At the ML-r²SCAN+rVV10 on a learned potential's paths level, diffusion of interstitial neon in Ne [Fm-3m] (path: the easiest) shows a migration barrier Em of 0.0 eV.

At the ML-r²SCAN+rVV10 level, a Bi (0001) coating on BaO-ended cubic perovskite-structured BaZrO3 (001) (remark: this method failed a lab check) shows a work of separation of 0.3 J/m².

At the ML-r2SCAN meta-GGA level, SrAl12 [P4/mmm] shows a shear modulus of elasticity of 34 GPa.

At the ML model of a learned potential level, Si14Sb33Se49S4 glass shows a mass density (ρ) of 4.4 g/cm^3.

At the ML-r2SCAN meta-GGA level, Rb2LiSbF6 [Fm-3m] shows a compression modulus of 45 GPa.

At the ML-r2SCAN meta-GGA level, HgBe4I10 [C2/m] shows a high-frequency dielectric constant ε∞ (r2SCAN) of 3.6.

At the ML-r2SCAN meta-GGA level, Sc3TiPt12 [P4/mmm] shows a Drude plasma frequency of 3.9 eV.

According to ML-r²SCAN+rVV10, Ge10Sb56Se30S4 glass (remark: a learned potential made the glass) has a formation energy E_f of 0.0 eV atom⁻¹.